Predictions of a model fitted to DFT for known or invented materials.

HgCuO2 (R-3m) by ML-r2SCAN+U shifted to the HSE06 gap → refractive index at 589 nm (across c) 2.6